formula & space group & theory & result \\
\hline
Y$_6$CoSn$_2$ intermetallic & #189 & ML-r2SCAN+rVV10 & C$_{12}$ 42 GPa \\
YSrCa2In2 & P-3m1 & ML-r²SCAN & interband ε$_2$ at 3 eV 7.8 \\